Machine-learning estimates, not calculations

{"formula": "HfO2", "sg": "Pca21", "case": "extra Li atom between lattice sites as a nearest neighbour of the Al-on-Hf substitution", "xc": "surrogate HSE06", "binding energy of the complex formed via Al_Hf(0) + Li_i(+1) → Al_Hf–Li_i(+1) [eV]": 0.6}